Rough figures, taken from calculations and perturbed at random

wurtzite GaN (space group P63mc), Al on Ga's site next to a vacancy of Ga
functional: approximate hybrid DFT (HSE06)
acceptor level (0/1-) below E<sub>c</sub>: 1.61 eV

HfZrO4 (space group Pc), La on Hf's site next to Si on Hf's site, an ordered alloy
functional: approximate hybrid DFT (HSE06)
remark: La_Hf–Si_Hf(-1) can rearrange into a lower defect; some electrons of La_Hf–Si_Hf(-3) may be the host's own
transition level (1-/3-) above E<sub>v</sub>: 5.51 eV

4H-SiC (space group P63mc), O on C's site next to interstitial H
functional: approximate hybrid DFT (HSE06)
association energy ((O<sub>C</sub>-H<sub>i</sub>)<sup>•</sup> formed from O<sub>C</sub><sup>••</sup> + H<sub>i</sub>′, > 0 is attractive): 1.88 eV

monoclinic HfO<sub>2</sub> (space group P2<sub>1</sub>/c, No. 14), S<sub>O</sub>-Mg<sub>Hf</sub>
functional: approximate hybrid DFT (HSE06)
remark: Mg_Hf–S_O(+6) may not be converged; the host may rearrange around S_O(+6); S_O(+6) may not be converged
association energy ((Mg<sub>Hf</sub>-S<sub>O</sub>)<sup>••••••</sup> formed from Mg<sub>Hf</sub><sup>×</sup> + S<sub>O</sub><sup>••••••</sup>, > 0 is attractive): 3.76 eV

α-quartz SiO<sub>2</sub> (space group P3<sub>2</sub>21, No. 154), Ge<sub>Si</sub>-Ga<sub>Si</sub>
functional: approximate hybrid DFT (HSE06)
donor level (1+/0) above E<sub>v</sub>: 0.2 eV

corundum (Al<sub>2</sub>O<sub>3</sub>), Mg<sub>Al</sub>-Hf<sub>Al</sub>
functional: approximate hybrid DFT (HSE06)
donor level (1+/0) above E<sub>v</sub>: 0.24 eV

wurtzite AlN, Ge<sub>Al</sub>-Be<sub>Al</sub>
functional: approximate hybrid DFT (HSE06)
transition level (0/2-) above E<sub>v</sub>: 5.32 eV

monoclinic ZrO2 (space group P21/c), Ga on Zr's site next to Ti on Zr's site
functional: approximate hybrid DFT (HSE06)
triple acceptor level (2-/3-) above E<sub>v</sub>: 5.44 eV